Task: estimate the ML-r2SCAN result for Ti$_{2}$RuPt$_{3}$Si$_{4}$ [P-4m2, #115].
Answer: Debye velocity 2.92 km s⁻¹

Q: What does ML-r2SCAN give for TaZn$_{4}$Cu$_{2}$Ag$_{2}$Ru$_{3}$ [P4/mmm, #123]?
A: The largest intraband plasma frequency is 4.85 eV.

Task: estimate the ML-r2SCAN shifted to the HSE06 gap result for Mg$_{3}$Nb$_{3}$Te$_{7}$ClF$_{6}$ [P-1, #2].
Answer: photon energy hν at the 1 per micron onset of direct absorption 1.37 eV

Q: What does ML-r2SCAN with HSE06's shift give for zinc magnesium hafnium indium oxide glass (Zn$_{0.32}$Mg$_{0.31}$Hf$_{0.29}$In$_{0.08}$O$_{1.33}$) (remark: a learned potential made the glass; this method failed a lab check)?
A: The n(633 nm) is 1.946.